Estimated by a model fitted to DFT

{"formula": "monoclinic HfO2", "case": "B on Hf's site next to a vacancy of O", "xc": "surrogate HSE06", "remark": "shallow levels aren't counted", "thermodynamic -1/-2 level above the valence band [eV]": 5.06}